non-crystalline WSiNH (atomic ratio W:Si:N:H = 13:67:10:10, ρ = 2.152 g/cm³) by ML-r²SCAN+rVV10 (remark: a learned potential made the glass) -> Young's modulus (Y) 112 GPa
Ti2Cd2C (P-3m1), (0001) surface by an ML model of the study of adsorption in HSE06+D4 (starting from r²SCAN's structures) -> ΔE_O* (HSE06+D4) 1.23 eV
non-crystalline Zn–Ti–O (34.5 at.% Zn, 10.3 at.% Ti and 55.2 at.% O) by ML-r²SCAN (remark: a learned potential made the glass) -> static relative permittivity 16.6
Mg(0001) [P6<sub>3</sub>/mmc] on Mg<sub>3</sub>P<sub>2</sub>O<sub>8</sub>(011) [P2<sub>1</sub>/c] by ML-r²SCAN+rVV10 (remark: this method failed a lab check) -> work of separation (WoS) 0.43 J/m^2
BaAu<sub>2</sub>O<sub>4</sub> (Cmmm) by ML-HSE06 with spin-orbit coupling where it matters, over all directions -> electron effective mass 1.14 mₑ
BeAl<sub>15</sub>As<sub>15</sub>Te (Cm) by ML-HSEsol -> E<sub>form</sub> -0.57 eV atom⁻¹
β-Ga<sub>2</sub>O<sub>3</sub>–β-Al<sub>0.75</sub>In<sub>0.5</sub>Ga<sub>0.75</sub>O<sub>3</sub> heterointerface (substrate: β-Al<sub>0.75</sub>In<sub>0.25</sub>GaO<sub>3</sub>(−201)) by an ML model of a dielectric-dependent hybrid + spin-orbit coupling (remark: this method failed a lab check) -> VBO (β-Ga<sub>2</sub>O<sub>3</sub> − β-Al<sub>0.75</sub>In<sub>0.5</sub>Ga<sub>0.75</sub>O<sub>3</sub>) -0.31 eV
non-crystalline Ta–Si–Zn–O–N (28.2 at.% Ta, 4.2 at.% Si, 2.4 at.% Zn, 32.6 at.% O and 32.6 at.% N) by ML-r²SCAN with HSE06's shift (remark: a learned potential made the glass; this method failed a lab check) -> predicted Tauc optical gap 3.25 eV
amorphous Mg92Ga8 oxynitride with 43% N by ML-r²SCAN (remark: a learned potential made the glass) -> static relative permittivity 11.3
F-43m GaP(110) on Pnma BaCO3(101) by ML-r²SCAN+rVV10 (remark: this method failed a lab check) -> work of separation (WoS) 0.59 J/m^2
Ca<sub>2</sub>ZrO<sub>4</sub> (Fd-3m), temperature: 300 by ML-r²SCAN -> mean κ<sub>lat</sub> at 300 K with no phonon–isotope scattering (r2SCAN phonon BTE) 15.2 W/(m K)
GaAlN2 (Pmc21), Fe on Ga's site by ML-r²SCAN with HSE06 band edges (remark: further charges may be stable) -> ε(0/1−) − E<sub>v</sub> 3.52 eV
ZrS<sub>3</sub>(001) [P2<sub>1</sub>/m] on ZnO(11-20) [P6<sub>3</sub>mc] by ML-r²SCAN+rVV10 (remark: this method failed a lab check) -> work of separation (WoS) 0.44 J/m^2
AgRhS<sub>2</sub> (P2<sub>1</sub>/m), at 300 K by ML-r²SCAN+rVV10 -> κ<sub>lat</sub> without phonon-isotope scattering 12.0 W/(m K)
HfRh<sub>3</sub>Zn<sub>2</sub> (P-3m1) by ML-GGA-PBEsol -> E<sub>form</sub> -0.71 eV atom⁻¹
CaSn2(OH)6 (R-3) by ML-r²SCAN -> average linear thermal expansivity at T = 300 K 20.2 ppm/°C